## ordered KNa0.25Li0.75O (space group No. 111)
ML-r2SCAN results
theoretical density: 2.49 g/cc

## La3 Mg1 Sn4 Sr2 (space group No. 115)
ML-r2SCAN results
DOS at EF: 0.389 per eV per atom